Rough figures, taken from calculations and perturbed at random.

Approximate r²SCAN+rVV10 with HSE06 band edges puts the valence-band edge of Ca2AsI above that of CaGa4O7 for R-3m Ca2AsI(0001) on C2/c CaGa4O7(20-1) at 1.72 eV.
If you need the bulk-to-site segregation energy for Sb for Ge in plane 4 (site 5, with 3 Ge and 1 Si as neighbours) at a contact of amorphous Ti0.50(Si,Ge)0.50 on Si0.5Ge0.5, wide sample 6, approximate HSE06 + spin-orbit coupling gives -0.9 eV.
For BaZrN2 (001) (P4/nmm) covered by ThSe (100) (Fm-3m) (remark: this method failed a lab check: a barrier's change between two metals on one substrate), the p-SBH at the approximate r²SCAN+rVV10 with HSE06 band edges level of theory is 2.62 eV.
According to approximate DFT-r2SCAN, the E(solute at interface) − E(solute in bulk GaAs) for N incorporated on the As sublattice at the AlAs-on-GaAs(001) interface (at a coverage of 1.56 × 10¹⁴ atoms cm⁻²) equals -1.28 eV.
Turning to the NbAl3/GaAs (100) metal-semiconductor junction (remark: this method failed its lab check), the approximate r²SCAN with HSE06 band edges n-SBH amounts to -0.1 eV.
With the approximate DFT-r2SCAN functional, the dopant segregation energy (interface minus Si bulk) for the Si0.5Ge0.5/Si(110) heterojunction with Li incorporated interstitially at the interface (at a coverage of 0.6 × 10¹⁴ atoms cm⁻²) (remark: the alloy is an ordered stand-in) works out to -0.04 eV.
With approximate DFT-r2SCAN, the lowest calculated energy vs. the NN pair (charge +1, separation 4.37 Å) for a pair made of Hf incorporated on the Al sublattice and B incorporated on the Al sublattice in w-aluminum nitride is 0.13 eV.
At the approximate DFT-HSE06 level, the E(solute at interface) − E(solute in bulk InP) for Bi in place of As or P at the interface of In0.5Ga0.5As on InP(001) (1.43×10¹⁴ per cm²) is -0.1 eV.
System: a pair made of Sc incorporated on the Hf sublattice and Mg incorporated on the Hf sublattice in monoclinic hafnium oxide (P21/c, No. 14); functional: approximate DFT-r2SCAN; charge-state transition level (-/3-) referenced to the VBM: about 0.70 eV.
Entry for P substituting for Ge at the interface between GaAs and the Ge(001) substrate (at a coverage of 1.55 × 10¹⁴ atoms cm⁻²): approximate DFT-r2SCAN energy change on moving the impurity from the main interface site to a substitutional site in the germanium interior = 0.2 eV.
With exchange and correlation described by approximate r²SCAN (Ansatz, on a learned potential's structure, mesh ang: 32), the segregation energy per point defect for a Σ11(332) grain boundary in W with F for its roomy atom and H for its tight atom is -1.17 eV.
